Machine-learning estimates, not calculations

estimated r2SCAN+rVV10 run on In(101) on Ti2N(111) (anti-rutile structure) (remark: this method has passed no lab check, and failed one on pairs that react) finished: interface separation energy = 1.85 J/m^2
estimated r2SCAN+rVV10 run on Cmcm ScGe2(001) on Pmc21 AlGaN2(010) [wurtzite (10-10)] (remark: this method failed a lab check: work of separation) finished: work of separation per unit area = 1.76 J/m^2
estimated r2SCAN+rVV10 run on K2SiF6 (110)/SrTa2O6 (100) junction finished: work of separation per unit area = 0.67 J/m^2
estimated r2SCAN+rVV10 run on MgSiN2 (100)/Li (110) interface (remark: this method failed its lab check) finished: interface separation energy = 1.7 J/m^2
estimated r2SCAN+rVV10 run on P4/nmm ThOS(001) on Pnnm InS(100) finished: work of separation per unit area = 0.45 J/m^2
estimated r2SCAN+rVV10 run on ThRh3 (111)/InGaO3 (0001) junction (remark: this method failed a lab check: work of separation) finished: work of separation per unit area = 2.47 J/m^2
estimated r2SCAN+rVV10 run on TaN-terminated ε-TaN-structured TaN (11−21)/Ca (111) interface (remark: this method has passed no lab check, and failed one on pairs that react) finished: interface separation energy = 2.22 J/m^2
estimated r2SCAN+rVV10 run on LaCuO2 (01-12)/Pb2ZrTiO6 (110) [perovskite (100)] junction finished: work of separation per unit area = 1.67 J/m^2
estimated r2SCAN+rVV10 run on B-terminated YB2 (0001)/Re (0001) interface (remark: this method has passed no lab check, and failed one on pairs that react) finished: interface separation energy = 6.2 J/m^2
estimated r2SCAN+rVV10 run on RbTbS2 (10-11)/hexagonal MoTe2 (0001) junction finished: work of separation per unit area = 0.22 J/m^2
estimated r2SCAN+rVV10 run on Pt3Ge (101)/GdScO3 (110) junction (remark: this method failed a lab check: work of separation) finished: work of separation per unit area = 1.43 J/m^2
estimated r2SCAN+rVV10 run on CdZnTe2 (100) [zincblende (110)]/Ba2ZnN2 (110) junction finished: work of separation per unit area = 0.72 J/m^2
estimated r2SCAN+rVV10 run on ScPt3 (100)/MnGa (001) junction finished: work of separation per unit area = 5.25 J/m^2
estimated r2SCAN+rVV10 run on V2Se9 (110)/SnF4 (001) junction finished: work of separation per unit area = 0.2 J/m^2
estimated r2SCAN+rVV10 run on 4H-structured SiC (11−20)/Mg (0001) interface (remark: this method failed its lab check) finished: interface separation energy = 2.21 J/m^2
estimated r2SCAN+rVV10 run on CoAl(110) on ThO2(111) (fluorite structure) (remark: this method failed a lab check: a work of adhesion's change between two substrates) finished: interface separation energy = 1.1 J/m^2